A fitted model's guesses for real and hypothetical materials.

Al2Mg3Pd4 in P-3m1, No. 164 | ML-r2SCAN meta-GGA | universal anisotropy index: 4.8